ML estimates for known or invented materials

We ran ML-r2SCAN with HSE06 band edges on a hydrogen interstitial in magnesium tantalum nitride Mg2TaN3 (space group C2/m, No. 12) (remark: further charges may be stable) and found that its ε(+/0) − E_v is 2.1 eV.
We ran ML-HSE06 on a cobalt-on-carbon substitution in C30H22Fe2N4O4 (space group P-1, No. 2) (remark: further charges may be stable) and found that its ε(+/0) − E_v is 0.5 eV.
We ran ML-r2SCAN with HSE06 band edges on a chlorine-on-oxygen substitution in yttrium scandium oxide Y3ScO6 (space group Cmc21, No. 36) (remark: further charges may be stable) and found that its ε(+/0) − E_v is 4.6 eV.
When a vanadium-on-copper substitution in Cu2AlBSe4 (space group I-4, No. 82) is calculated with ML-HSE06 (remark: further charges may be stable), the ε(+/0) − E_v is 1.7 eV.
When a chlorine-on-tellurium substitution in magnesium telluride (space group Pm-3n, No. 223) is calculated with ML-HSE06 (remark: further charges may be stable), the ε(+/0) − E_v is 2.7 eV.
We ran ML-DD-RSH-CAM on a hydrogen interstitial in magnesium zinc nitride MgZn2N2 (space group P-3m1, No. 164) (remark: further charges may be stable) and found that its ε(+/0) − E_v is 1.6 eV.
When O vacancy in Zr(TeO3)2 (space group P21) is calculated with ML-HSE06 (remark: further charges may be stable), the ε(+/0) − E_v is 2.5 eV.
We ran ML-r2SCAN with HSE06 band edges on La on Ca's site in CaSr2O3 (space group R-3m) (remark: further charges may be stable) and found that its ε(+/0) − E_v is 4.9 eV.
When a native sodium interstitial in Rb3Na3SeS2 (space group P42/nmc, No. 137) is calculated with ML-HSE06 (remark: further charges may be stable), the ε(+/0) − E_v is 3.1 eV.
When a sulfur-on-nitrogen substitution in Hf2ON2 (space group P1, No. 1) is calculated with ML-HSE06 (remark: further charges may be stable), the ε(+/0) − E_v is 3.1 eV.
We ran ML-r2SCAN with HSE06 band edges on Au on As's site in AgSnO(AsO4) (space group C2/c) (remark: further charges may be stable) and found that its ε(+/0) − E_v is 0.6 eV.
We ran ML-r2SCAN with HSE06 band edges on a cobalt-on-tantalum substitution in gadolinium yttrium tantalum oxide Gd7YTa8O32 (space group P31, No. 144) (remark: further charges may be stable) and found that its ε(+/0) − E_v is 1.1 eV.
When O on P's site in RuP4 (space group P-1) is calculated with ML-r2SCAN with HSE06 band edges (remark: further charges may be stable), the ε(+/0) − E_v is 1.1 eV.
We ran ML-r2SCAN with HSE06 band edges on K on Ba's site in Ba3(BO3)P (space group P63/mmc) (remark: further charges may be stable) and found that its ε(+/0) − E_v is 0.1 eV.
We ran ML-HSE06 on Te vacancy in Cs2Gd6N2Te7 (space group C2/m) (remark: further charges may be stable) and found that its ε(+/0) − E_v is 1.6 eV.
When a missing fluorine atom in barium hexafluorostannate (space group R-3, No. 148) is calculated with ML-HSE06 (remark: further charges may be stable), the ε(+/0) − E_v is 5.5 eV.
When Al on Zn's site in Zn2SiO4 (space group I-42d) is calculated with ML-HSE06 (remark: further charges may be stable), the ε(+/0) − E_v is 4.8 eV.
When a tin-on-indium substitution in indium aluminum antimonide InAl3Sb4 (space group P-43m, No. 215) is calculated with ML-HSE06 (remark: further charges may be stable), the ε(+/0) − E_v is 1.4 eV.
We ran ML-HSE06 on Mg on Cu's site in BaYCuTe3 (space group Cmcm) (remark: further charges may be stable) and found that its ε(+/0) − E_v is 1.1 eV.
When Te on Br's site in HfBr3 (space group P21/m) is calculated with ML-r2SCAN+rVV10 with HSE06 band edges (remark: further charges may be stable), the ε(+/0) − E_v is 0.1 eV.
When Cl on Se's site in Cd2TeSe (space group I-42d) is calculated with ML-HSE06 (remark: further charges may be stable), the ε(+/0) − E_v is 1.5 eV.
We ran ML-HSE06 on a native radium interstitial in RaSc3GaB2O10 (space group C2, No. 5) (remark: further charges may be stable) and found that its ε(+/0) − E_v is 4.8 eV.
When a zirconium-on-thulium substitution in potassium thulium oxide KTmO2 (space group R-3m, No. 166) is calculated with ML-DD-RSH-CAM (remark: further charges may be stable; 4f levels left out), the ε(+/0) − E_v is 6.4 eV.
We ran ML-DD-RSH-CAM on a zirconium-on-hydrogen substitution in C11H7Cl3N2O (space group P-1, No. 2) (remark: further charges may be stable) and found that its ε(+/0) − E_v is 3.2 eV.
When an antimony-on-bismuth substitution in potassium bismuth copper sulfide KBi2CuS4 (space group Cmc21, No. 36) is calculated with ML-DD-RSH-CAM (remark: further charges may be stable), the ε(+/0) − E_v is 0.5 eV.
We ran ML-DD-RSH-CAM on selenium on the antimony site in SiSb4TeSe7 (space group P-1, No. 2) (remark: further charges may be stable) and found that its ε(+/0) − E_v is 0.6 eV.
We ran ML-DD-RSH-CAM on a tungsten-on-arsenic substitution in AuAsO4 (space group C2/c, No. 15) (remark: further charges may be stable) and found that its ε(+/0) − E_v is 3.5 eV.
When indium on the aluminum site in indium aluminum telluride InAlTe2 (space group C2/c, No. 15) is calculated with ML-HSE06 (remark: further charges may be stable), the ε(+/0) − E_v is 0.0 eV.
We ran ML-HSE06 on arsenic on the gallium site in indium gallium arsenide In7GaAs8 (space group F-43m, No. 216) (remark: further charges may be stable) and found that its ε(+/0) − E_v is 0.4 eV.
When a native sulfur interstitial in sodium vanadium sulfide Na7VS6 (space group P-3, No. 147) is calculated with ML-HSE06 (remark: further charges may be stable), the ε(+/0) − E_v is 0.5 eV.
We ran ML-HSE06 on strontium on the tin site in strontium hafnium tin sulfide SrHfSnS5 (space group Imma, No. 74) (remark: further charges may be stable) and found that its ε(+/0) − E_v is 0.4 eV.
We ran ML-HSE06 on Ga on Ge's site in Cu2CdGeTeSe3 (space group Cm) (remark: further charges may be stable) and found that its ε(+/0) − E_v is 0.0 eV.